Estimates, from a fitted model

For each compound: ML-estimated volume per atom [Å³]; ML-estimated coefficient of linear thermal expansion [×10⁻⁶ K⁻¹]; ML-estimated Debye temperature [K]
Pd0.25Pt0.75Sb2 | 22.3 10 273
Fe4 Ho1 O12 Tm3 | 11.27 9 482
Li2Cu5Ge4O14 | 11.28 9 428
Cl4 H8 N4 O2 Sn1 | 13.23 30 235
Ca1 Mg1 O8 Pt1 Si2 | 11.27 8.0 536
Ca1 Co1 F7 Fe1 | 13.17 13 391
Nd2 O5 Pt1 Zn1 | 12.96 10 362
Dy4 O4 Se4 Sn1 | 19.15 12 272
In1 S1 Y3 | 25.3 12 286
W2FeBr0.9Cl0.1O5 | 15.29 7.9 275
C4 Dy2 Fe1 [Ibam] | 12.96 7.7 419
Cd5 Eu3 | 28.4 23 171
Ge3 Li2 Tm2 | 18.66 16 321
W2Cl8O [P2/c] | 24.8 26 156
S9 Sc2 Te3 [P21/c] | 24.5 17 217
H8 O3 Pb6 Pd1 | 15.89 24 152
Bi1 C1 F1 O4 Sr1 | 12.99 15 345
GdZn2B5O11 | 9.39 6.2 634
Ca3 In4 O9 [R3] | 13.42 10 421
Ga2B3H7C6O6 | 11.37 24 298
RbCeCdSe3 | 31.3 17 170
Ca0.9Dy0.1NiIn2 | 21.5 17 256
Fe4 Gd2 O19 Si5 | 11.62 5.9 558
Cl1 In1 K6 Se4 | 32.4 29 188